Throughout this document, values are a machine-learned model's estimates of what the named functional would produce, not calculations or measurements. Some random noise has been added.

Entry for the copper(001)/Al-ended vanadium aluminum carbide (0001) (211 MAX structure) interface with 1.2e15 atoms/cm² of Al (remark: this method has passed no lab check, and failed one on pairs that react): ML-predicted r²SCAN+rVV10 relaxed adhesion energy (work per area to split the interface, minimized over which surface keeps the impurity) = about 2.7 J/m^2.
For a pair made of palladium in an interstitial position and fluorine on the oxygen site in zircon-type HfSiO4, ML-predicted HSE06 hybrid DFT gives the pairing energy (neutral pair from neutral constituents, energy cost of separating the pair) as about 0.7 eV.
We consider the bismuth(0001)/zirconium silicate (101) (zircon structure) interface with 1.75 ML of Al (remark: this method failed a lab check: a work of adhesion's change between two substrates), for which the ML-predicted r²SCAN+rVV10 work of separation (relaxed separated slabs minus the joined interface, per unit area, with the impurity on its preferred side) is 1.0 J/m^2.
At the ML-predicted HSE06 hybrid DFT level, the capture energy (drop in energy on adding one neutral interstitial to the neutral cluster) for a single C interstitial trapped by a cluster of four Zn substituted next to a vacancy in elemental silicon-I is 3.68 eV.
The ML-predicted HSE06 hybrid DFT binding energy (neutral defects, positive means attraction) for a P-on-C substitution paired with a Li interstitial defect in 4H-SiC is 0.7 eV.
